Estimates, from a fitted model

# ML-estimated band-gap energy [eV]; ML-estimated thermal conductivity [W/(m K)]
Fe0.08Ca0.92HfO3: 3.6, 3.01
SmFe(SbO4)2: 2.4, 3.56
K3Ca9Sb3Se2O22: 4.3, 1.51
BBiSCl2: 1.9, 1.03
Ti0.15Hf0.85SO: 2.2, 2.58
CdAgAsO3: 2.7, 1.07
MnGa0.6Fe1.4O4: 1.6, 6.1
Y3PS2O: 2.0, 2.53
Rb2Ti2CdO6: 3.7, 1.64
MgSnSb2: 0.69, 4.02
Cs3CeCu3Br12: 1.8, 0.51
BaIn4HgS8: 2.2, 0.74
Dy4Ti(SO)4: 1.0, 1.73
NaW5.94Mo0.06NCl18: 1.7, 1.70
CuTe2Tl6S10: 1.2, 0.51
Na0.58Cu0.42In5S8: 1.9, 1.62
monoclinic Ba2Bi1.1As0.9Se5 (P2_1): 1.1, 0.443
CuCa2NCl3: 2.0, 1.85
EuAg2GeO4: 2.1, 1.68
Li2CdSiSe4: 2.8, 1.66
BiCuOS0.79Se0.21: 1.0, 0.78
AgAlAs2S6: 2.1, 1.04
Cs2ZrTeO6: 3.8, 3.43
KNb3(SO6)2: 3.4, 2.10
FeTeS: 0.66, 4.78
InFe2BO6: 2.1, 7.9
Na3O13VW3: 3.1, 1.64
H3B6FO10: 7.1, 3.13
Li4(ZrTe5)3: 0.57, 1.11
NdNi4BrO8: 2.7, 3.11
Cs0.95K0.05ScS2O6: 5.4, 1.76
rhombohedral Ge0.95Ti0.05Te (R3m): 0.67, 1.46